ML estimates for materials that may not exist.

We ran ML-r2SCAN+rVV10 on amorphous Si0.57Al0.43O1.78 (remark: a learned potential made the glass) and found that its Young's modulus is 85 GPa.
When Ir5Si3 in P6_3/mmc is calculated with ML-r²SCAN, the predicted band-gap energy is 0.00 eV.